# Machine-learning estimates for known or invented materials (not first-principles results)

According to ML-r2SCAN, a dilute Mn solute in Ti (P6/mmm) has an E$_{sol}$ relative to the pure solute element of 0.16 eV.
At the ML-r2SCAN+rVV10 level, P6$_{3}$/mmc InSe (0001) grown on R-3m YOF (0001) (remark: this method failed a lab check) shows an interfacial work of separation of 0.25 J m-2.
According to an ML model of a dielectric-dependent hybrid with spin–orbit coupling, K0.5Na0.5Nb0.5Sb0.5O3/LaAlO3 on NaTa0.75Nb0.25O3(001) (remark: this method failed a lab check) has a VBO (K$_{0.5}$Na$_{0.5}$Nb$_{0.5}$Sb$_{0.5}$O$_{3}$ relative to LaAlO$_{3}$) of -0.51 eV.
At the ML-HSE06 level, melt-quenched amorphous Te$_{0.51}$Al$_{0.2}$Se$_{0.16}$Ge$_{0.13}$ (remark: a learned potential made the glass) shows an estimated gap without tail states of 1.61 eV.